{"formula": "Bi6UO12", "sg": "R-3, no. 148", "xc": "ML-r²SCAN", "hole density-of-states effective mass [m_e]": 4.3}
{"formula": "MgRh2O4(100) covered by GaAs(100)", "xc": "ML-r²SCAN+rVV10", "smallest cross-interface atomic separation [angstrom]": 1.88}